ML estimates for possibly hypothetical materials (not calculations).

When tetragonal MgBaO2 (I41/amd) is calculated with ML-r2SCAN meta-GGA, the estimated Eg is 2.84 eV.